Estimated by a model fitted to DFT

{"compound": "P6/mmm BaAg5(11-21) on P42/mnm MoO2(100)", "method": "ML-predicted r²SCAN+rVV10", "work of separation [J/m²]": 1.28}